Estimated by a model fitted to DFT

We ran estimated r2SCAN+rVV10 on I41/amd Mo2N(101) on Pnnm Pd2B(101) and found that its work of separation per unit area is 4.18 J/m^2.
When YSb(100) covered by NbP(101) is calculated with estimated r2SCAN+rVV10, the work of separation per unit area is 1.59 J/m^2.
When Cr₂O₃(01-12) covered by Nb₅Si₃(101) is calculated with estimated r2SCAN+rVV10 (remark: this method failed a lab check: work of separation), the work of separation per unit area is 2.87 J/m^2.
When NaLuS₂(10-14) covered by TaP(103) is calculated with estimated r2SCAN+rVV10 (remark: this method failed a lab check: work of separation), the work of separation per unit area is 0.56 J/m^2.
We ran estimated r2SCAN+rVV10 on Fm-3m Ag(110) on Pnma GdScO3(001) (remark: this method failed a lab check: work of separation) and found that its work of separation per unit area is 1.08 J/m^2.
When Cu₃TaS₄(110) covered by TiB₂(0001) is calculated with estimated r2SCAN+rVV10 (remark: this method failed a lab check: work of separation), the work of separation per unit area is 2.84 J/m^2.
When Sr₂B₂O₅(101) covered by ScB₂(11-20) is calculated with estimated r2SCAN+rVV10 (remark: this method failed a lab check: work of separation), the work of separation per unit area is 1.42 J/m^2.
When LuIr₂(110) covered by TaAs(103) is calculated with estimated r2SCAN+rVV10, the work of separation per unit area is 3.22 J/m^2.
When CuSbS₂(001) covered by BaNb₂O₆(001) is calculated with estimated r2SCAN+rVV10, the work of separation per unit area is 0.88 J/m^2.
We ran estimated r2SCAN+rVV10 on KLaO₂(10-14) covered by Lu(10-10) (remark: this method failed a lab check: work of separation) and found that its work of separation per unit area is 1.05 J/m^2.
We ran estimated r2SCAN+rVV10 on Mg₂PN₃(100) covered by ZnF₂(101) and found that its work of separation per unit area is 2.09 J/m^2.
We ran estimated r2SCAN+rVV10 on Pd(111) on ZrSi2(001) (C49 structure) (remark: this method has passed no lab check, and failed one on pairs that react) and found that its interface separation energy is 4.33 J/m^2.
We ran estimated r2SCAN+rVV10 on Im-3m V(100) on F-43m ScNiBi(110) (remark: this method failed a lab check: work of separation) and found that its work of separation per unit area is 2.57 J/m^2.
When MgBr₂(0001) covered by Ti₂O(0001) is calculated with estimated r2SCAN+rVV10 (remark: this method failed a lab check: work of separation), the work of separation per unit area is 0.38 J/m^2.
We ran estimated r2SCAN+rVV10 on Fm-3m Ag(100) on C2/m Sr2Ru3O10(10-1) and found that its work of separation per unit area is 1.42 J/m^2.
We ran estimated r2SCAN+rVV10 on Ag(111) on a LaScO₃(100) substrate (remark: this method failed a lab check: a work of adhesion's change between two substrates) and found that its interface separation energy is 0.84 J/m^2.
When Ce(001) on a HfSi(111) substrate is calculated with estimated r2SCAN+rVV10 (remark: this method has passed no lab check, and failed one on pairs that react), the interface separation energy is 2.68 J/m^2.
When AlGaAs₂(100) [zincblende (110)] covered by LaSb₅O₁₂(10-14) is calculated with estimated r2SCAN+rVV10, the work of separation per unit area is 1.63 J/m^2.
When Tm₂O₂S(01-11) covered by Ge₂ON₂(110) is calculated with estimated r2SCAN+rVV10, the work of separation per unit area is 1.47 J/m^2.
We ran estimated r2SCAN+rVV10 on PtGe₂(110) covered by IrO₂(110) and found that its work of separation per unit area is 1.84 J/m^2.
We ran estimated r2SCAN+rVV10 on Na₂S₅(110) covered by Ga₂AsP(100) [zincblende (110)] and found that its work of separation per unit area is 0.53 J/m^2.
We ran estimated r2SCAN+rVV10 on TiIr₃(110) covered by HoHg(110) and found that its work of separation per unit area is 4.1 J/m^2.
When B₆O(01-12) covered by TiSb₂(110) is calculated with estimated r2SCAN+rVV10 (remark: this method failed a lab check: work of separation), the work of separation per unit area is 2.71 J/m^2.
We ran estimated r2SCAN+rVV10 on I4/mcm Cr5B3(101) on Fdd2 Ba3P4(010) (remark: this method failed a lab check: work of separation) and found that its work of separation per unit area is 2.22 J/m^2.